SrHf0.75Ti0.25O3/LaSc0.5In0.5O3 on NdScO3(001)
functional: an ML model of a dielectric-dependent hybrid + SOC
remark: this method failed a lab check
valence band step from LaSc0.5In0.5O3 to SrHf0.75Ti0.25O3: -0.21 eV

amorphous Si68Sc20Mo12 oxide
functional: an ML model of a learned potential
mass per unit volume: 2.63 g cm⁻³